Approximate values: calculated results with some random noise added.

Note on the In₀.₂₅Ga₀.₇₅As/GaAs(001) heterojunction with an interfacial F interstitial (1.56×10¹⁴ per cm²): segregation energy E_seg from the In₀.₂₅Ga₀.₇₅As interior with approximate r2SCAN is about -0.1 eV.
The entry for beryllium occupying germanium or silicon sites at the interface of silicon grown on (001)-oriented Si₀.₇₅Ge₀.₂₅ (1.66×10¹⁴ per cm²) (remark: the alloy is an ordered stand-in) records the approximate HSE06 segregation energy E_seg from the Si₀.₇₅Ge₀.₂₅ interior as 0.0 eV.
Here the interfacial segregation energy (Si bulk reference) for Te replacing Ge or Si at the interface between Si₀.₅Ge₀.₅ and the Si(111) substrate (1.95×10¹⁴ per cm²) (remark: the alloy is an ordered stand-in) is given by approximate r2SCAN as -0.01 eV.
Note on In in place of Ge or Si at the interface of Ge on Si0.25Ge0.75(001) (1.59×10¹⁴ per cm²) (remark: the alloy is an ordered stand-in): segregation energy E_seg from the Si₀.₂₅Ge₀.₇₅ interior with approximate HSE06 is about -0.12 eV.
The entry for Tl in place of Ge or Si at the interface of Si0.5Ge0.5 on Si(001) (1.69×10¹⁴ per cm²) (remark: the alloy is an ordered stand-in) records the approximate r2SCAN interfacial segregation energy (Si bulk reference) as about -0.2 eV.
Density functional theory with approximate r2SCAN puts the segregation energy E_seg from the In₀.₅Al₀.₅P interior for the In₀.₅Al₀.₅P/In₀.₅Ga₀.₅P(001) heterojunction with an interfacial F interstitial (0.78×10¹⁴ per cm²) at about 0.00 eV.
In the case of carbon substituted for nitrogen at the interface of AlN grown on GaN(0001) (2.85×10¹⁴ per cm²), the segregation energy E_seg from the GaN interior from approximate r2SCAN is about -0.10 eV.
The segregation energy E_seg from the Si₀.₇₅Ge₀.₂₅ interior that approximate r2SCAN assigns to C in place of Ge or Si at the interface of Si0.75Ge0.25 on Si(110) (1.19×10¹⁴ per cm²) (remark: the alloy is an ordered stand-in) is about -0.04 eV.
In approximate HSE06, the interfacial segregation energy (Ge bulk reference) associated with interstitial O at the Ge/Si(001) interface (1.69×10¹⁴ per cm²) (remark: a nearly equal site gives another shift) is about -1.8 eV.
The interfacial segregation energy (Ge bulk reference) obtained with approximate r2SCAN for the Ge/Si₀.₂₅Ge₀.₇₅(001) heterojunction with Cu incorporated interstitially at the interface (0.79×10¹⁴ per cm²) (remark: another sort of site lies lower; the alloy is an ordered stand-in) is -0.2 eV.
